Calculated results with some random noise added

Task: estimate the approximate HSE06 result for Cl on O's site next to a vacancy of Zr in monoclinic ZrO2 (P21/c) (remark: Cl_O–v_Zr can rearrange into a lower defect).
Answer: (3-/1-) charge transition level above the VBM 2.08 eV

Q: What does approximate HSE06 give for the Si_{Hf}–O_{i} pair in monoclinic hafnia?
A: The (2-/0) charge transition level above the VBM is 2.12 eV.